Estimates, from a fitted model

compound | ML-estimated room-temperature thermal conductivity [W/(m K)]
Ga1 O4 Sr1 Y1 [Pnma] 3.3
Cu1 In1 La3 Se7 0.77
Cl1 O3 Pd3 Te1 3.4
Ni3 S1 12
Sb2 W1 10
ordered TaTe1.5S5.5 2.1
MgOs2O5 9
BaHf0.64Te0.36I3 0.40
CdSb2Se4 0.75
Bi4 Cd1 Te7 0.8
K1 O17 Pr7 W2 1.2
Au2 S3 Si1 1.7
Mg3 Te4 1.2
Li2TiS3 [C2/c] 1.3
Au6 Cu1 Ga1 44
Er4In2Te7Se2 0.71
Co1 Ge1 Nb1 7.4
ScFeF6 3.9
Fe5B2As 11
K9 Sb1 Te6 0.65
Ga2 O7 Si2 7.9
Rb9 Te5 Tl1 0.66
Eu2 O17 Sr6 Ti4 2.7
LaBr2.55I0.45 [Cmcm] 0.8